Estimates, from a fitted model

For each compound: ML-estimated volume per atom V₀ [Å³]; ML-estimated shear modulus G [GPa]; ML-estimated Debye θ [K]; ML-estimated volume modulus [gigapascals]; ML-estimated Young's modulus [GPa]
Ag3VPNO7: 12.9, 16.1, 240, 57, 43.0
Cs6Zn2O5 (cesium zinc oxide) (C2/m, monoclinic): 25, 10.1, 160, 29.4, 27.3
Ta6S2O19: 13.5, 51, 360, 97, 133
KVMoO6 (P21/c): 15.0, 20.3, 310, 40.2, 52
Cs4SrEu3F15 (cesium strontium europium fluoride): 19.7, 16.1, 220, 34.4, 42.7
BaSb2Ir2O9: 13.6, 48.3, 320, 102, 125
Rb3Gd3Ge5Te4Se7: 30, 14.4, 170, 27.0, 36.2
Hf3Cs4Si4O17: 15.6, 48.2, 380, 86, 121
Ti9In3O2: 15.8, 55, 330, 133, 147
SbHfN6H3 (P-1, triclinic): 12.0, 25.1, 320, 43.3, 62
Ag2MnS2 (P21/c): 19.2, 19.7, 200, 59, 52
H2BrO3: 12.2, 9.9, 240, 16.1, 25.4
Sn0.92Sc0.08O1.9091 (tin scandium oxide): 11.9, 98, 550, 209, 253
ErCu3Sn2FO8: 11.8, 61, 420, 149, 163
AuNbF8 (gold niobium fluoride): 14.8, 10.5, 190, 16.1, 26.3
SnNb2S6 (tin niobium sulfide): 21, 26.5, 260, 48.8, 64
K4HgBr6 (potassium mercury bromide): 34, 6.6, 130, 13.7, 17.1
Ho21Fe8Sn7C12 (holmium iron tin carbide): 19.2, 56, 290, 102, 141
FeSBr7: 32, 5.5, 120, 10.4, 14.1
Ba3MgH8C2O12: 11.1, 20.4, 330, 44.0, 52
Ru6H4Se5PMo: 14.2, 52, 320, 128, 136
LiLu(MoO4)2: 12.5, 34.1, 340, 97, 89
SrCu8Si4 (strontium copper silicide): 14.0, 59, 380, 113, 154
Ti0.1Mo0.9B2 (titanium molybdenum boride): 8.6, 200, 810, 286, 487